Estimates, from a fitted model

# ML-estimated static dielectric constant; ML-estimated melting point [K]
As0.6B1.4O2.76Sr3 | 11.5, 1770
Sm7RhRu6O24 | 18.6, 1879
TaTiScO6 | 39.5, 2140
Ta3Sr4N2O6F5 | 30.8, 1676
TaMgLiO4 | 13.4, 1761
WCuCa2O6 | 20.2, 1951
Ca3Co2Se5 | 13.1, 1401
SrY2PdO6 | 16.1, 2155